Estimates for ideal, clean interfaces

Compound, Theory, Remark, Ideal work of separation [J/m²]
TiSi2(001) [Fddd] deposited on PbF2(110) [Fm-3m], ML-predicted r2SCAN+rVV10, this method failed a lab check: work of separation, 1.14
Au(111) [Fm-3m] deposited on TaC(100) [Fm-3m], ML-predicted r2SCAN+rVV10, -, 1.75
Fm-3m Ca(111) on Pm-3n Nb3Sn(111), ML-predicted r2SCAN+rVV10, -, 2.04
AlP(110) [F-43m] deposited on CaSnO3(100) [Pnma], ML-predicted r2SCAN+rVV10, -, 2.08
RuAl2(001) [Fddd] deposited on BaSiO3(001) [P212121], ML-predicted r2SCAN+rVV10, -, 0.97
Ge(110) [Fd-3m] deposited on CdF2(110) [Fm-3m], ML-predicted r2SCAN+rVV10, -, 1.36
Cs2PbCl6(110) [Fm-3m] deposited on TlCl(110) [Pm-3m], ML-predicted r2SCAN+rVV10, -, 0.22
Ti2O(10-10) [P-3m1] deposited on Ba5Nb4O15(0001) [P-3m1], ML-predicted r2SCAN+rVV10, this method failed a lab check: work of separation, 2.28
R-3m Y2C(0001) on F-43m GaN(111)A, ML-predicted r2SCAN+rVV10, this method failed a lab check: work of separation, 3.66
P63/mmc Be(10-10) on P4/mmm NbIr(101), ML-predicted r2SCAN+rVV10, -, 4.34
Rh(100) [Fm-3m] deposited on K2MgH4(001) [I4/mmm], ML-predicted r2SCAN+rVV10, this method failed a lab check: work of separation, 1.24
Ni3P(110) [I-4] deposited on TiAlN2(110) [P4/mmm] [rock salt (100)], ML-predicted r2SCAN+rVV10, -, 2.3